Bear in mind that Dy0.6Sm0.4 has an ML-estimated Youngs modulus of 48.0 GPa.

Ag2PtSe2Cl8 (P-1) sample notes — ML-estimated total thermal conductivity should be 0.57 W/(m K).

Ag6PSe5Cl (RT): ML-estimated band gap = 1.13 eV

Bear in mind that GaCu has an ML-estimated enthalpy of formation of -0.30 eV/atom.

CdSb2 — ML-estimated formation enthalpy: -0.03 eV atom⁻¹

For Co2K2O12S3: ML-estimated index n ≈ 1.61

Actually the ML-estimated formation enthalpy of Be3P2 is -0.52 eV/atom.

Key facts about Gd2ScSbO7
• ML-estimated highest phonon frequency: 840 cm⁻¹